These calculated values have been blurred a little, so none is exact.

Our approximate r2SCAN estimate of the ε(7+/5+) − E$_{v}$ for a complex of a Zr atom occupying an Al lattice site and a C atom occupying an O lattice site in sapphire (Al$_{2}$O$_{3}$) (remark: C_O–Zr_Al(+7) has rearranged away from the named sites; C_O–Zr_Al(+7) may not be converged; C_O–Zr_Al(+5) may not be converged; the host may rearrange around C_O–Zr_Al(+5); the host may rearrange around C_O–Zr_Al(+7)) is -0.6 eV.
The conduction band offset ΔE$_{c}$ (positive if lower in GaP) obtained with approximate r²SCAN+rVV10 with HSE06 band edges for P63/mmc WS2(0001) on F-43m GaP(110) is about -0.2 eV.
For Si$_{0.5}$Ge$_{0.5}$ on (111) Si with C substitution for either Ge or Si at the interface (at a coverage of 1.95 × 10¹⁴ atoms cm⁻²) (remark: the alloy is an ordered stand-in), approximate HSE06 gives the transfer energy from bulk Si to bulk Si$_{0.5}$Ge$_{0.5}$ as about 0.13 eV.
Using approximate HSE06, we find that the ε(+/0) − E$_{v}$ for a complex of a missing C atom and a P atom occupying a Si lattice site in zinc-blende SiC is 1.75 eV.
In this work, the association energy (neutral pair from neutral constituents, positive = bound) for a complex of a missing O atom and a Mg atom occupying a Cu lattice site in cuprite Cu$_{2}$O (remark: Mg_Cu–v_O(0) has rearranged away from the named sites) at the approximate HSE06 level is 0.2 eV.
At the approximate HSE06 (Ansatz, on a learned potential's structure, coarse mesh) level, the average segregation energy per defect for a Σ5(310) grain boundary in W with its tight atom taken out is about -3.8 eV.
According to approximate PBE0, the association energy ((F$_{O}$-F$_{O}$)$^{2-}$ formed from F$_{O}^{-}$ + F$_{O}^{-}$, positive = bound) for a complex of a F atom occupying an O lattice site and a F atom occupying an O lattice site in HfSiO$_{4}$ (I4$_{1}$/amd) (remark: the host may rearrange around F_O–F_O(-2); the host may rearrange around F_O(-1)) equals about -0.53 eV.
Our approximate r2SCAN estimate of the segregation energy from bulk Si$_{0.5}$Ge$_{0.5}$ for Li as an interstitial at the interface of Si0.5Ge0.5 on Si(111) (0.65×10¹⁴ per cm²) (remark: the alloy is an ordered stand-in) is about -0.05 eV.
The valence band offset ΔE$_{v}$ (positive if lower in BaWO$_{4}$) for BaWO$_{4}$ (112) with a SrH$_{2}$ (100) overlayer, according to approximate r²SCAN+rVV10 with HSE06 band edges, is about 2.78 eV.
Within the approximate r²SCAN+rVV10 with HSE06 band edges approximation, the valence band offset ΔE$_{v}$ (positive if lower in BN) for the BN/In2Se3-oct vdW heterojunction (remark: this method failed a lab check: barrier for holes) takes the value 0.20 eV.
Within the approximate HSE06 approximation, the association energy (neutral pair from neutral constituents, positive = bound) for a complex of a F interstitial and a Zr atom occupying a Hf lattice site in baddeleyite-type HfO$_{2}$ (remark: the host may rearrange around Zr_Hf–F_i(0); Zr_Hf–F_i can rearrange into a lower defect; the host may rearrange around F_i(0); F_i can rearrange into a lower defect) takes the value -0.3 eV.
For a complex of a Li atom occupying an Al lattice site and a Ca atom occupying an Al lattice site in AlN (remark: the host may rearrange around Ca_Al–Li_Al(+2)), the approximate PBE0 association energy ((Ca$_{Al}$-Li$_{Al}$)$^{2+}$ formed from Ca$_{Al}^{+}$ + Li$_{Al}^{+}$, positive = bound) is 0.68 eV.
For the electron Schottky barrier shift Δφ$_{Bn}$ of the carbon dopant replacing silicon at film site 12, next to 8 Ti and 1 Si atoms, in sample 18 of an amorphous Ti$_{0.50}$Si$_{0.50}$ contact to silicon, approximate HSE06 + SOC yields -0.03 eV.
Turning to Ga on Zn's site next to a vacancy of O in wurtzite ZnO (P63mc), the approximate r2SCAN metastable ε(3+/2+) − E$_{v}$ amounts to about 0.66 eV.
Approximate PBE0 association energy ((Al$_{Si}$-Mg$_{Si}$)$^{-}$ formed from Al$_{Si}^{0}$ + Mg$_{Si}^{-}$, positive = bound) for a complex of a Mg atom occupying a Si lattice site and an Al atom occupying a Si lattice site in beta-Si$_{3}$N$_{4}$: about 0.37 eV.
Method: approximate r²SCAN+rVV10; property: work of separation; structure: a CoPt (100)/AlP (110) junction (remark: this method failed a lab check: work of separation); value: about 3.07 J/m².
The approximate HSE06 prediction for the association energy ((W$_{Hf}$-Y$_{Hf}$)$^{-}$ formed from W$_{Hf}^{0}$ + Y$_{Hf}^{-}$, positive = bound) of a complex of an Y atom occupying a Hf lattice site and a W atom occupying a Hf lattice site in ordered Hf$_{0.5}$Zr$_{0.5}$O$_{2}$ (Pc, ordered alloy structure) is 0.03 eV.
